- TiIr on an AlSb(110) substrate: ML-r²SCAN interfacial energy σ 0.57 J m-2
- Y5Sn3 on a Ge(110) substrate: ML-r²SCAN interfacial energy σ -0.58 J m-2